{"formula": "Ti6Be4Hg2PtRh2", "sg": "P-3m1", "xc": "ML-r²SCAN", "interband part of Im ε(ω) at a photon energy of 0.5 eV": 62}
{"formula": "Ni21InAl20", "sg": "Pm-3m", "xc": "ML-r²SCAN", "interband part of Im ε(ω) at a photon energy of 0.5 eV": 15.1}
{"formula": "HfCo2Bi", "sg": "P63/mmc", "xc": "ML-r²SCAN+rVV10", "interband part of Im ε(ω) at a photon energy of 0.5 eV": 23.8}
{"formula": "CuGa2Si2", "sg": "R-3m", "xc": "ML-r²SCAN", "interband part of Im ε(ω) at a photon energy of 0.5 eV": 36.9}
{"formula": "HfGeNb4", "sg": "F-43m", "xc": "ML-r²SCAN", "interband part of Im ε(ω) at a photon energy of 0.5 eV": 94}
{"formula": "Ti2NiPtGa2", "sg": "P-6m2", "xc": "ML-r²SCAN", "interband part of Im ε(ω) at a photon energy of 0.5 eV": 46}
{"formula": "Co5Cu10Ag3P3", "sg": "P2/m", "xc": "ML-r²SCAN", "interband part of Im ε(ω) at a photon energy of 0.5 eV": 76}
{"formula": "TiNb3V8B8C4", "sg": "Cmmm", "xc": "ML-r²SCAN", "interband part of Im ε(ω) at a photon energy of 0.5 eV": 69}